Approximate values: calculated results with some random noise added.

The value we adopt for the approximate hybrid DFT (HSE06) binding energy for n-type limit, EF = Ec (energy released on pairing) of the V_{Te}–Cl_{Te} complex in zinc telluride (No. 216) (remark: the host may rearrange around Cl_Te–v_Te(-1); the host may rearrange around Cl_Te(-1); v_Te can rearrange into a lower defect) is 1.40 eV.
Based on approximate DFT (r2SCAN), the binding energy for (Cl_{S}-V_{Mo}) (q = 0) from Cl_{S} (q = +1) + V_{Mo} (q = -1) (energy released on pairing) for the V_{Mo}–Cl_{S} complex in 2H-moly disulfide is estimated at about 1.64 eV.
At the approximate PBE0 level, the binding energy for (S_{O}-V_{Hf}) (q = 0) from S_{O} (q = 0) + V_{Hf} (q = 0) (energy released on pairing) for the V_{Hf}–S_{O} complex in monoclinic hafnium(IV) oxide (remark: S_O–v_Hf(0) can rearrange into a lower defect; S_O–v_Hf can rearrange into a lower defect; the host may rearrange around v_Hf(0)) is 7.56 eV.
Note on the N_{O}–N_{O} complex in α-aluminum(III) oxide: binding energy for (N_{O}-N_{O}) (q = 0) from N_{O} (q = 0) + N_{O} (q = 0) (energy released on pairing) with approximate DFT (r2SCAN) is about 0.8 eV.
Using approximate hybrid DFT (HSE06), we find that the binding energy for n-type limit, EF = Ec (energy released on pairing) for Si on Hf's site next to interstitial H in HfO2 (Pca21) is about -1.01 eV.
The value we adopt for the approximate hybrid DFT (HSE06) binding energy for EF = Ev + Eg/2 (energy released on pairing) of the C_{i}–Zn_{Si} complex in diamond cubic elemental silicon (No. 227) (remark: Zn_Si–C_i(0) can rearrange into a lower defect; Zn_Si–C_i(0) has rearranged away from the named sites; the host may rearrange around Zn_Si–C_i(0); Zn_Si–C_i can rearrange into a lower defect) is about 0.97 eV.
The approximate PBE0 functional places the binding energy for (P_{Si}-V_{Hf}) (q = -5) from P_{Si} (q = -1) + V_{Hf} (q = -4) (energy released on pairing) for the V_{Hf}–P_{Si} complex in hafnium(IV) silicate (No. 141) (remark: P_Si–v_Hf(-5) may not be converged; P_Si–v_Hf can rearrange into a lower defect; v_Hf(-4) may not be converged) at about 0.3 eV.
